ML estimates (not first-principles results)

| Compound | Theory | Remark | Work of separation W_sep [J/m2] |
|---|---|---|---|
| Ba (110) on TiB (210) | ML-r²SCAN+rVV10 | this method failed a lab check | 1.8 |
| Tl (0001) on Ca-ended CaZrO₃ (010) | ML-r²SCAN+rVV10 | this method failed a lab check | 0.6 |
| Au (001) on rutile-structured GeO₂ (110) | ML-r²SCAN+rVV10 | this method failed a lab check | 0.9 |
| Bi(0001) on IrO2(100) (rutile structure) | ML-r²SCAN+rVV10 | this method failed a lab check | 1.4 |
| Pt (001) on Si-ended CoSi (111) | ML-r²SCAN+rVV10 | this method failed a lab check | 4.3 |
| Pt (111) on BeO (11−20) | ML-r²SCAN+rVV10 | this method failed a lab check | 0.8 |
| AgMg(110) on Ta2O5(111) (B-type pentoxide structure) | ML-r²SCAN+rVV10 | this method failed a lab check | 1.1 |
| Tl (0001) on baddeleyite-structured HfO₂ (−111) | ML-r²SCAN+rVV10 | this method failed a lab check | 0.5 |